Estimates only: a machine-learned model predicted what each named method would give, and no value below is a calculation or measurement. Some random noise has been added.

System: Au on Y's site next to interstitial Zr in cubic Y2O3 (Ia-3); functional: estimated HSE06; binding energy (positive if they attract) (between neutral defects): 7.9 eV.
Note that the estimated r²SCAN segregation energy per atom (most stable interface position minus a position inside the semiconductor) for an extra Zr atom between lattice sites at the interface between Mo (bcc) and Si(111) (remark: an idealized interface) is -2.7 eV.
The E_bind (positive if bound) for neutral defects obtained with estimated HSE06 for interstitial Cu next to interstitial Li in cubic Sc2O3 (Ia-3) is 1.0 eV.
Next is a single C atom replacing Si located at the SiGe3(001)/Y0.9Hf0.1O1.55 boundary (remark: an idealized interface; a learned potential made the glass), where estimated r²SCAN puts the minimum segregation energy (interface minus semiconductor interior, at the most favourable site) at about -1.0 eV.
